Surrogate-model predictions

Q: What does ML-predicted HSE06 hybrid DFT give for a F–Se defect pair (F$_\text{S}$–Se$_\text{S}$) in 2H-WS$_{2}$ (P6$_{3}$/mmc, hexagonal)?
A: The E$_{bind}$ for F$_\text{S}$ (q = -1) + Se$_\text{S}$ (q = 0) ⇌ (F$_\text{S}$-Se$_\text{S}$) (q = -1) (positive if bound) is 0.17 eV.

Task: estimate the ML-predicted HSE06 hybrid DFT result for a Pd–Cl defect pair (Pd$_\text{Ge}$–Cl$_\text{i}$) in α-Ge (remark: shallow levels aren't counted).
Answer: acceptor ionization energy (0/−) 0.42 eV

Q: What does surrogate HSE06 hybrid DFT give for a S–W defect pair (S$_\text{N}$–W$_\text{Ga}$) in wurtzite GaN (P6$_{3}$mc, hexagonal) (remark: shallow levels aren't counted)?
A: The E(+/0) - E$_{VBM}$ is 3.12 eV.

Q: What does ML-estimated HSE06 hybrid DFT give for vanadium replacing Si paired with interstitial Cl in 4H-SiC (P6$_{3}$mc, hexagonal)?
A: The E$_{bind}$ for vanadium$_\text{Si}$ (q = -1) + Cl$_\text{i}$ (q = -1) ⇌ (vanadium$_\text{Si}$-Cl$_\text{i}$) (q = -2) (positive if bound) is 0.67 eV.

Task: estimate the surrogate r2SCAN meta-GGA result for migration of the Y$_\text{Zn}$–V$_\text{Zn}$ pair in zinc-blende ZnTe (q = -1).
Answer: migration barrier 1.45 eV

Task: estimate the ML-estimated HSE06 hybrid DFT result for a F–Li defect pair (F$_\text{O}$–Li$_\text{i}$) in wurtzite ZnO.
Answer: E$_{bind}$ for F$_\text{O}$ (q = +1) + Li$_\text{i}$ (q = +1) ⇌ (F$_\text{O}$-Li$_\text{i}$) (q = +2) (positive if bound) -0.54 eV

Q: What does surrogate HSE06 hybrid DFT give for a Hf–Mo defect pair (Hf$_\text{Zr}$–Mo$_\text{Zr}$) in monoclinic ZrO$_{2}$?
A: The E$_{bind}$ for Hf$_\text{Zr}$ (q = 0) + Mo$_\text{Zr}$ (q = +2) ⇌ (Hf$_\text{Zr}$-Mo$_\text{Zr}$) (q = +2) (positive if bound) is 0.03 eV.

Q: What does ML-estimated HSE06 hybrid DFT give for Sn on Si's site next to Sn on Si's site in α-quartz SiO2 (P3221)?
A: The E$_{bind}$ for Sn$_\text{Si}$ (q = 0) + Sn$_\text{Si}$ (q = 0) ⇌ (Sn$_\text{Si}$-Sn$_\text{Si}$) (q = 0) (positive if bound) is -0.15 eV.

Q: What does ML-HSE06 hybrid DFT give for a Hf–Na defect pair (Hf$_\text{Al}$–Na$_\text{i}$) in α-Al$_{2}$O$_{3}$?
A: The E$_{bind}$ for Hf$_\text{Al}$ (q = -1) + Na$_\text{i}$ (q = +1) ⇌ (Hf$_\text{Al}$-Na$_\text{i}$) (q = 0) (positive if bound) is 1.59 eV.

Task: estimate the surrogate HSE06 hybrid DFT result for Hf replacing Y adjacent to Mn replacing Y in cubic Y2O3.
Answer: E$_{bind}$ for Hf$_\text{Y}$ (q = +1) + Mn$_\text{Y}$ (q = -1) ⇌ (Hf$_\text{Y}$-Mn$_\text{Y}$) (q = 0) (positive if bound) 0.44 eV

Q: What does ML-predicted r2SCAN meta-GGA give for P$_\text{i}$ diffusion in rock-salt MgO (q = +5)?
A: The migration barrier is 3.23 eV.

Task: estimate the ML-predicted HSE06 hybrid DFT result for In on Si's site next to Zn on Si's site in diamond cubic Si (Fd-3m).
Answer: E$_{bind}$ for In$_\text{Si}$ (q = 0) + Zn$_\text{Si}$ (q = +1) ⇌ (In$_\text{Si}$-Zn$_\text{Si}$) (q = +1) (positive if bound) 1.47 eV

Task: estimate the surrogate r2SCAN meta-GGA result for In$_\text{i}$ diffusion in cuprite Cu$_{2}$O (q = +3).
Answer: migration barrier 0.56 eV

Q: What does ML-HSE06 hybrid DFT give for Be on Ga's site next to Cu on In's site in CuAu-I ordered InGaAs2 (P-4m2) (an ordered alloy) (remark: shallow levels aren't counted)?
A: The acceptor ionization energy (0/−) is 0.11 eV.

Q: What does surrogate HSE06 hybrid DFT give for Cr on C's site next to interstitial C in C (Fd-3m)?
A: The E$_{bind}$ for Cr$_\text{C}$ (q = 0) + C$_\text{i}$ (q = 0) ⇌ (Cr$_\text{C}$-C$_\text{i}$) (q = 0) (positive if bound) is 3.96 eV.

Task: estimate the ML-HSE06 hybrid DFT result for Hf on Ga's site next to a vacancy of As in zinc-blende GaAs (F-43m) (remark: shallow levels aren't counted).
Answer: acceptor ionization energy (0/−) 1.09 eV